formula  space group  method  remark  result
Mn₃Zn₄InPt₂  Cmmm  ML-r2SCAN  -  formation enthalpy -0.4 eV atom⁻¹
Bi₂Se₃ monolayer/VTe₂  -  ML-r²SCAN+rVV10 with HSE06 band edges  this method failed a lab check  n-SBH -0.4 eV
a-Co–Hf–Zr (68 at.% Co, 22 at.% Hf and 10 at.% Zr)  -  ML-r2SCAN  a learned potential made the glass; the modulus is about 15% above a fully relaxed glass's  elastic modulus 127 GPa
CuGa₅Te₈(001) surface  P-42m  ML-r²SCAN+rVV10  -  E_surf 0.4 J/m^2